Q: What does ML-r²SCAN give for amorphous (SiO$_2$)$_{0.467}$(MgO)$_{0.422}$(Al$_2$O$_3$)$_{0.111}$ (remark: a learned potential made the glass)?
A: The ΔE$_f$ is -2.96 eV per atom.

Q: What does ML-r²SCAN give for amorphous (SiO$_2$)$_{0.452}$(SrO)$_{0.357}$(Al$_2$O$_3$)$_{0.143}$(Ta$_2$O$_5$)$_{0.048}$ (remark: a learned potential made the glass)?
A: The ΔE$_f$ is -3.13 eV per atom.

Q: What does ML-r²SCAN give for amorphous Si36Sr35Y29 oxynitride with 10% N (remark: a learned potential made the glass)?
A: The ΔE$_f$ is -3.14 eV per atom.

Task: estimate the ML-r²SCAN result for amorphous (SrO)$_{0.56}$(SiO$_2$)$_{0.44}$ (remark: a learned potential made the glass).
Answer: ΔE$_f$ -3.17 eV per atom

Q: What does ML-r²SCAN+D3 give for amorphous Ga$_8$Sb$_{28}$Te$_8$Se$_{26}$S$_{30}$ (remark: a learned potential made the glass)?
A: The ΔE$_f$ is -0.24 eV per atom.

Task: estimate the ML-r²SCAN+D3 result for amorphous Ge$_{36}$Sb$_{20}$Te$_{44}$ (remark: a learned potential made the glass).
Answer: ΔE$_f$ 0.06 eV per atom

Task: estimate the ML-r²SCAN result for amorphous (Al$_2$O$_3$)$_{0.348}$(SiO$_2$)$_{0.582}$(Y$_2$O$_3$)$_{0.071}$ (remark: a learned potential made the glass).
Answer: ΔE$_f$ -3.10 eV per atom

Q: What does ML-r²SCAN+D3 give for amorphous Ga$_{30}$Si$_{14}$Sb$_{23}$Se$_{33}$ (remark: a learned potential made the glass)?
A: The ΔE$_f$ is -0.26 eV per atom.

Task: estimate the ML-r²SCAN+D3 result for amorphous Sb15Se76S9 (remark: a learned potential made the glass).
Answer: ΔE$_f$ 0.02 eV per atom

Task: estimate the ML-r²SCAN result for amorphous (SrO)$_{0.448}$(Sc$_2$O$_3$)$_{0.212}$(SiO$_2$)$_{0.339}$ (remark: a learned potential made the glass).
Answer: ΔE$_f$ -3.35 eV per atom

Task: estimate the ML-r²SCAN result for non-crystalline Al–Si–Sc–Y–O–N (14.1 at.% Al, 12.6 at.% Si, 9.6 at.% Sc, 1.9 at.% Y, 58.1 at.% O and 3.7 at.% N) (remark: a learned potential made the glass).
Answer: ΔE$_f$ -3.10 eV per atom

Q: What does ML-r²SCAN give for amorphous Si$_{0.63}$Mg$_{0.37}$O$_{0.956}$N$_{0.45}$ (remark: a learned potential made the glass)?
A: The ΔE$_f$ is -2.27 eV per atom.

Q: What does ML-r²SCAN give for amorphous Si$_{0.47}$La$_{0.37}$Ta$_{0.16}$O$_{1.309}$N$_{0.391}$ (remark: a learned potential made the glass)?
A: The ΔE$_f$ is -2.79 eV per atom.

Q: What does ML-r²SCAN+D3 give for amorphous Al$_{19}$Sb$_{45}$Se$_{36}$ (remark: a learned potential made the glass)?
A: The ΔE$_f$ is -0.38 eV per atom.

Q: What does ML-r²SCAN+D3 give for amorphous Sb19Ga81 (remark: a learned potential made the glass)?
A: The ΔE$_f$ is -0.35 eV per atom.

Q: What does ML-r²SCAN give for amorphous Si65La35 oxynitride with 22% N (remark: a learned potential made the glass)?
A: The ΔE$_f$ is -2.78 eV per atom.